compound, symmetry, system, theory, remark, result
LiSr2GaS4, No. 11, -, ML-r²SCAN+rVV10, without LO-TO splitting, highest zone-center phonon 429 cm-1
CaSb3, No. 221, (111) facet, ML-r²SCAN, -, surface energy 0.3 J/m2
BaYAuTe3, Pnma, -, ML-r²SCAN+rVV10, -, electron effective mass 0.6 m_e
ordered Sr0.2Ba0.8O, No. 12, -, ML-r²SCANh, -, electronic permittivity 3.7
ZnBe2V2O8, No. 147, -, ML-HSE06, -, static dielectric constant 10
film of Fd-3m LaRh2 (111) on P2_1/c LaTaO4 (100), -, -, ML-r²SCAN+rVV10 with HSE06 band edges, this method failed a lab check, electron barrier 0.5 eV
Ge22Sb9S58Te11 glass, -, -, ML-r²SCAN, a learned potential made the glass, static dielectric constant 10
P2/c MgWO4(010) on P-3m1 HfSe2(0001), -, -, ML-r²SCAN+rVV10 with HSE06 band edges, -, valence offset (film less substrate) -2.0 eV
amorphous In45Sb29Se19Zn7 oxide, -, -, ML-r²SCAN+rVV10, a learned potential made the glass, Young's modulus 87 GPa
amorphous Ge32Se36S32, -, -, ML-r²SCAN+rVV10, a learned potential made the glass, Young's modulus 15 GPa
Fm-3m SrTe (100) on a Pnma SnSe (100) substrate, -, -, ML-r²SCAN+rVV10 with HSE06 band edges, -, valence offset (film less substrate) -0.2 eV
Cr15Ir, No. 221, -, ML-PBEsol, -, resistivity at 300 K 35 μΩ cm